Rough figures, taken from calculations and perturbed at random

compound; space group; system; theory; binding energy for Fermi energy at the valence band edge (> 0 is attractive) [eV]
zinc-blende AlAs; F-43m; vacancy of As next to interstitial H; approximate DFT-HSE06; 0.98